Rough figures, taken from calculations and perturbed at random.

Property: ΔE_c (Ga2Se3 relative to CaMg2Sb2); system: Cc Ga2Se3 (010) deposited on P-3m1 CaMg2Sb2 (0001); approximate r²SCAN+rVV10 with HSE06 band edges value: 0.0 eV.
Method: approximate r²SCAN+rVV10 with HSE06 band edges; property: ΔE_c (RbYS2 relative to ScAlN2); structure: R-3m RbYS2(10-11) on Pmc21 ScAlN2(010) [wurtzite (10-10)]; value: about -1.55 eV.
For C2/m As2Te3 (001) deposited on R-3m SnSb2Te4 (0001), approximate r²SCAN+rVV10 with HSE06 band edges gives the ΔE_c (As2Te3 relative to SnSb2Te4) as 0.2 eV.
Method: approximate r²SCAN+rVV10 with HSE06 band edges; property: ΔE_c (Cs2PtC2 relative to ZrO2); structure: P-3m1 Cs2PtC2 (10-10) deposited on Pca2_1 ZrO2 (210); value: -1.1 eV.
